# Machine-learning estimates for possibly hypothetical materials

With ML-r2SCAN+rVV10, we obtain for LiGaTiGeO6 [P1] (remark: without LO-TO splitting) a maximum zone-center phonon frequency (no LO-TO splitting) of 831 cm⁻¹.

Calculations on Zr2AlAg2HgPt [Cmmm] with ML-DFT-r2SCAN yield an intraband plasma energy at the r2SCAN level of 3.52 eV.

With ML-r2SCAN+rVV10 with HSE06 band edges, we obtain for a RbH(100) (Fm-3m)/InSe(0001) (P63/mmc) junction a ΔEv (film relative to the substrate) of 0.97 eV.

Calculations on the (130) surface plane of LaYPd3 [Cmcm] with ML-DFT-r2SCAN yield a surface energy γ of 1.02 J/m2.

With ML-DFT-HSE06, we obtain for Ti3Fe5PdSn3 [Cmmm] an estimated energy gap of 0.00 eV.

Calculations on a Mg3P2O8(011) (P21/c)/ZnSnAs2(110) (I-42d) junction with ML-r2SCAN+rVV10 with HSE06 band edges yield a ΔEv (film relative to the substrate) of -4.00 eV.

With ML-r2SCAN+rVV10, we obtain for Ag2TiF8 [C2/m] a hole effective mass mh* of 2.72 m_e.

With ML-DFT-r2SCAN, we obtain for Sr2ZnO2(SO4) [Pca21] a CBM effective mass of 0.52 m_e.

Calculations on a film of Ni2In3 on ZnTe(001) with ML-r2SCAN with HSE06 band edges (remark: this method failed a lab check) yield an electron injection barrier of 1.18 eV.

Calculations on amorphous Sn39Ta38Si23 oxide with ML-DFT-r2SCAN (remark: a learned potential made the glass) yield a dielectric constant κ (static) of 12.2.

Calculations on the (0001) surface of LaYCu2Ga2 [P-3m1] with ML-DFT-r2SCAN yield an energy of adsorption of NH3 (r²SCAN meta-GGA) of -0.97 eV.

Calculations on Ba5O2(NiO3)(NiO4) [P21] with ML-DFT-HSE06 yield an E_form of -2.03 eV/atom.

Calculations on Te migration by the vacancy mechanism in Ca4SiTe2 [Pnma] (charge: 2, path: the easiest) with ML-HSE06 on a learned potential's paths yield a migration energy of 1.50 eV.

With ML-DFT-r2SCAN, we obtain for V2Sn2NpO5 [Imma] an estimated energy gap of 0.00 eV.

Calculations on the MnCl2 homobilayer with ML-r2SCAN+rVV10 (remark: this method failed a lab check) yield a work of separation of 0.188 J/m2.

Calculations on Rh3SbTe [Cmcm] with ML-r2SCAN, from the Fermi surface yield a direction-averaged plasma frequency of 3.42 eV.